Machine-learning estimates, not calculations

Compound  Functional  Remark  Work per unit area to separate the interface into two free surfaces [J/m^2]
film of Fm3̄m HoTe (100) on Pmn2₁ Ag₃PS₄ (100)  estimated r2SCAN+rVV10  this method failed a lab check: work of separation  1.02